Ag5AsO4Te shows an ML-estimated static dielectric constant of around 14.9. CdNa4P2 (R-3m) shows an ML-estimated static dielectric constant of around 11.4.